| Formula | Symmetry | Functional | Result |
|---|---|---|---|
| CuAlTeS | I212121 | ML-r2SCAN + spin-orbit coupling | VB spin splitting 0.55 meV |
| AgSbTe2O6 | P-1 | ML-r2SCAN+rVV10 | 33 component of the elastic stiffness tensor in Voigt notation 64 GPa |
| trigonal HfS2(0001) grown on cubic CsPbBr3(110) | - | ML-r2SCAN+rVV10 | interface dipole 0.03 eV |
| CsCuCl6 | P-1 | ML-HSE | estimated direct band gap 1.97 eV |
| ordered ZrGe0.5Si0.5Te | P-4m2 | ML-r²SCAN | reflectivity at 450 nm 44.3 % |
| FePtS6 | C2/m | ML-r2SCAN+rVV10 | estimated direct band gap 0.58 eV |
| RbSr3CaAg3Br12 | Cmcm | ML-r2SCAN + spin-orbit coupling | coefficient α of the SOC-induced valence-band spin splitting 0.0000 eV Å |
| Ba3Tm2O5Cl2 | I4/mmm | ML-r2SCAN shifted to the HSE06 gap | n(0) 1.87 |